Machine-learning estimates, not calculations

4H-silicon carbide, interstitial K atom next to F substituting for C
functional: surrogate hybrid DFT (HSE06)
pair binding energy (energy cost of separating the pair) for neutral defects: 2.04 eV

C in Fd-3m, Mo on C's site next to interstitial F
functional: ML-estimated hybrid DFT (HSE06)
pair binding energy (energy cost of separating the pair) for EF = Ev + Eg/2: 2.51 eV

InGaZnO4 in P2/m, B on Zn's site next to Ta on Zn's site, an ordered alloy
functional: surrogate hybrid DFT (HSE06)
pair binding energy (energy cost of separating the pair) for neutral defects: 0.04 eV

monoclinic HfO2 in P21/c, Na on Hf's site next to Y on Hf's site
functional: ML-predicted hybrid DFT (HSE06)
pair binding energy (energy cost of separating the pair) for n-type limit, EF = Ec: -0.56 eV

hexagonal boron nitride, P substituting for B next to Li substituting for B
functional: estimated hybrid DFT (HSE06)
pair binding energy (energy cost of separating the pair) for EF = Ev + Eg/2: 4.1 eV

AlN (aluminum nitride), Sn substituting for Al next to Si substituting for Al
functional: ML-hybrid DFT (HSE06)
pair binding energy (energy cost of separating the pair) for n-type limit, EF = Ec: 1.04 eV

rutile tin dioxide in #136, interstitial Ni atom next to an interstitial Be atom
functional: ML-hybrid DFT (HSE06)
pair binding energy (energy cost of separating the pair) for Be_i^{••} + Ni_i^{•} → (Be_i-Ni_i)^{•••}: -0.74 eV

m-zirconia, interstitial C atom next to In substituting for Zr
functional: estimated hybrid DFT (HSE06)
pair binding energy (energy cost of separating the pair) for In_Zr′ + C_i^{•} → (In_Zr-C_i)^{×}: 0.58 eV

c-indium oxide, interstitial H atom next to Fe substituting for In
functional: surrogate hybrid DFT (HSE06)
pair binding energy (energy cost of separating the pair) for Fe_In′ + H_i^{•} → (Fe_In-H_i)^{×}: 0.79 eV

GaN (gallium nitride), N self-interstitial next to Ca substituting for Ga
functional: ML-estimated hybrid DFT (HSE06)
pair binding energy (energy cost of separating the pair) for Ca_Ga′ + N_i^{•} → (Ca_Ga-N_i)^{×}: 0.91 eV

Si (silicon), interstitial Cu atom next to a substitutional Te atom
functional: ML-estimated hybrid DFT (HSE06)
pair binding energy (energy cost of separating the pair) for neutral defects: 0.61 eV

low quartz (silica), interstitial K atom next to a vacancy on the Si sublattice
functional: ML-estimated hybrid DFT (HSE06)
pair binding energy (energy cost of separating the pair) for V_Si′′′′ + K_i^{•} → (V_Si-K_i)′′′: 5.21 eV

hexagonal lanthanum oxide, interstitial vanadium atom next to an interstitial Cu atom
functional: ML-predicted hybrid DFT (HSE06)
pair binding energy (energy cost of separating the pair) for Cu_i′ + vanadium_i′ → (Cu_i-vanadium_i)′′: 0.55 eV

InP (indium phosphide), interstitial Mn atom next to Si substituting for P
functional: ML-estimated hybrid DFT (HSE06)
pair binding energy (energy cost of separating the pair) for Si_P′ + Mn_i^{••} → (Si_P-Mn_i)^{•}: 0.94 eV

sapphire (alumina), vacancy on the O sublattice next to Fe substituting for Al
functional: ML-predicted hybrid DFT (HSE06)
pair binding energy (energy cost of separating the pair) for Fe_Al^{×} + V_O^{••} → (Fe_Al-V_O)^{••}: 0.42 eV

tetragonal SrTiO3 in I4/mcm, Sc on Sr's site next to interstitial Co
functional: ML-estimated hybrid DFT (HSE06)
pair binding energy (energy cost of separating the pair) for Fermi level at the host's own trapped hole's level: 0.41 eV

sinoite (disilicon dinitride oxide), interstitial Be atom next to Mo substituting for Si
functional: surrogate hybrid DFT (HSE06)
pair binding energy (energy cost of separating the pair) for neutral defects: 1.75 eV

β-silicon nitride, C substituting for N next to C substituting for N
functional: surrogate hybrid DFT (HSE06)
pair binding energy (energy cost of separating the pair) for neutral defects: 0.83 eV

zinc-blende GaP in F-43m, F on P's site next to Se on P's site
functional: surrogate hybrid DFT (HSE06)
pair binding energy (energy cost of separating the pair) for F_P′′ + Se_P^{•} → (F_P-Se_P)′: 1.22 eV

CdTe (cadmium telluride), Sr substituting for Cd next to P substituting for Te
functional: ML-estimated hybrid DFT (HSE06)
pair binding energy (energy cost of separating the pair) for neutral defects: 0.3 eV

2H-molybdenum disulfide, N substituting for S next to Ag substituting for Mo
functional: surrogate hybrid DFT (HSE06)
pair binding energy (energy cost of separating the pair) for Ag_Mo^{×} + N_S^{×} → (Ag_Mo-N_S)^{×}: 0.46 eV

anatase (titanium dioxide), P substituting for Ti next to C substituting for Ti
functional: ML-predicted hybrid DFT (HSE06)
pair binding energy (energy cost of separating the pair) for C_Ti^{•} + P_Ti^{•} → (C_Ti-P_Ti)^{••}: 0.57 eV

cubic yttrium oxide in #206, interstitial Ni atom next to C substituting for Y
functional: surrogate hybrid DFT (HSE06)
pair binding energy (energy cost of separating the pair) for neutral defects: 2.01 eV

ZnO (zinc oxide), interstitial K atom next to Nb substituting for Zn
functional: estimated hybrid DFT (HSE06)
pair binding energy (energy cost of separating the pair) for Nb_Zn^{••} + K_i^{•} → (Nb_Zn-K_i)^{•••}: -0.89 eV